ML-r2SCAN gives the (010) surface of ZrMn2S (Cmcm, #63) a surface energy σ of 1.04 J m-2.

ML-r2SCAN+rVV10 predicts that the (001) surface of Nd4PdO7 (P-1, #2) has a surface energy σ of 1.13 J m-2.